Predictions of a model fitted to DFT for possibly hypothetical materials (not first-principles results)

We ran ML-r²SCAN and r²SCAN+rVV10 on CaZnTe2 (I-42d) and found that its electronic permittivity is 5.68. When BaCuO<sub>2</sub>(O<sub>2</sub>) (P-1) is calculated with ML-r²SCAN and HSE06, the static dielectric constant is 9.2. When a Sn-on-As substitution (Sn<sub>As</sub>) in orthorhombic ZnAs is calculated with ML-r²SCAN with HSE06 band edges (remark: further charges may be stable), the transition level above valence band (0/-1) is 0.03 eV. When YCa<sub>4</sub>O (yttrium calcium oxide) (Cmcm) is calculated with ML-r²SCAN, the bulk modulus is 27.3 GPa.